These calculated values have been blurred a little, so none is exact.

In the case of a film of TiN(001) on ZrSi2(111), the interfacial cleavage energy from approximate r2SCAN+rVV10 is about 1.25 J m-2.
Here the upper-bound migration energy E_m parallel to the (0 0 1) plane for iron diffusing interstitially in ordered crystalline InGaZnO4 (2+ charge state, unpaired electrons: 4) is given by approximate r²SCAN as about 0.92 eV.
Note that the approximate r2SCAN+rVV10 with HSE06 band edges hole barrier from MoS2 into SnSe for a bilayer with SnSe on top of MoS2 (remark: this method failed a lab check: barrier for holes) is about -1.2 eV.
In the case of B on Ga's site next to F on N's site in wurtzite GaN (P63mc), the E(d = 4.54 Å) − E(nearest pair) for q = +2 (lowest found) from approximate r²SCAN is 1.2 eV.
For In on Sn's site next to interstitial H in rutile SnO2 (P42/mnm), the E_b (neutral defects, energy released on pairing) at the approximate HSE level of theory is 2.97 eV.
Q: What is the approximate r²SCAN substitutional impurity energy in the second atomic plane of silicon, referenced to the principal interface site for Te replacing Ge or Si at the interface between Si0.75Ge0.25 and the Si(001) substrate (areal density 1.69 × 10¹⁴ cm⁻²) (remark: the alloy is an ordered stand-in)? A: 0.0 eV.
The value we adopt for the approximate r²SCAN solute–vacancy binding energy E_b (E_b > 0 for attraction) of diffusion of titanium-site palladium via titanium vacancies in hcp Ti is 0.13 eV.
Applied to diffusion of arsenic-site phosphorus via arsenic vacancies in zinc-blende BAs (1+ charge state) (remark: r2SCAN's barrier changed by +0.53 eV from the smaller supercell to the larger, so it may not be converged in the cell's size; The final single points moved r2SCAN's barrier by -0.16 eV, so it depends on the k-points, or on which electronic state a run finds; In r2SCAN the search met a form with two or more host atoms on other elements' sites, 4.3 eV under the path's top; In r2SCAN a state with 2 unpaired electrons is lower at the lowest form or the saddle, and no path was calculated in it), approximate HSE gives the ΔE_m for 3D migration as about 6.13 eV.
Applied to Tl in place of Ge or Si at the interface of Ge on Si(111) (1.95×10¹⁴ per cm²), approximate HSE gives the segregation energy relative to bulk germanium as 0.0 eV.
We consider Be in place of Si at the interface of GaP on Si(001) (1.69×10¹⁴ per cm²), for which the approximate r²SCAN ΔE vs. main interface site (Si site, Si interior) is about 1.07 eV.
The approximate dielectric-dependent hybrid with spin–orbit coupling number for the hole barrier from β-Al0.75In0.25GaO3 into β-Al1.5In0.25Ga0.25O3 of a β-Al0.75In0.25GaO3/β-Al1.5In0.25Ga0.25O3 heterostructure on β-Ga2O3(010) (remark: this method failed a lab check: barrier for holes) is about 0.15 eV.
With exchange and correlation described by approximate HSE, the E_b (neutral defects, energy released on pairing) for a vacancy–calcium defect pair (V_N–Ca_Ga) in wurtzite GaN (P63mc) is about 4.27 eV.
The table lists the approximate r²SCAN highest transition-state energy among solute hops for diffusion of nitrogen-site carbon via nitrogen vacancies in WC-type TaN as about 4.60 eV.
For reference, the approximate r²SCAN energy for Ge-site substitution in the second Si0.75Ge0.25 atomic layer with respect to the main interfacial site for Tl in place of Ge or Si at the interface of Si0.75Ge0.25 on Si(110) (1.19×10¹⁴ per cm²) (remark: the alloy is an ordered stand-in) is about 0.05 eV.
Method: approximate PBE0; property: (1+/0) defect level above the top of the valence band; structure: an yttrium–lanthanum defect pair (Y_Ca–La_Ca) in alpha-CaF2 (remark: the host may rearrange around La_Ca–Y_Ca(0)); value: 8.3 eV.
Approximate HSE | a tantalum–germanium defect pair (Ta_Zr–Ge_Zr) in monoclinic ZrO2 (P21/c) | E_b (neutral defects, energy released on pairing) | about 1.4 eV
